crystal; symmetry; functional; effective mass of electrons [m0]
Ca5SnSi2O8I4; P1, No. 1; ML-DFT-r2SCAN; 1.66
BaMn2HgO6; P-1, No. 2; ML-DFT-r2SCAN; 3.2
Y2Bi4O9; P-3c1; ML-r²SCAN+rVV10; 0.85
Na3Sc5O9; Imma, No. 74; ML-r²SCAN+U; 1.02
NaScSn2Cl8; P-1, No. 2; ML-r²SCAN+rVV10; 1.94
FrCoS2; R-3m, No. 166; ML-DFT-r2SCAN; 0.63
CaMn3Ti4O12; Im-3; ML-DFT-r2SCAN; 1.01
ThZr2O6; P-31m; ML-DFT-r2SCAN; 1.98
ordered Zn0.5Hg0.5Se2; P-1, No. 2; ML-DFT-r2SCAN; 0.30
Mg3Si2C6Cl10; C2/m, No. 12; ML-r²SCAN+rVV10; 1.44
Ca2Tl3PbI3F6; P2_1, No. 4; ML-r²SCAN+rVV10; 0.65
Cd2ZnTe2Se; Cmc21; ML-DFT-r2SCAN; 0.111
SnPbClF8; I-4, No. 82; ML-DFT-r2SCAN; 14.2
Sr7NbAlCu2Sb2O10; Pc, No. 7; ML-DFT-r2SCAN; 0.79
TlErSe2; R-3m; ML-r²SCAN+rVV10; 0.77
Sr3Sc2O5F2; I4/mmm, No. 139; ML-DFT-r2SCAN; 0.61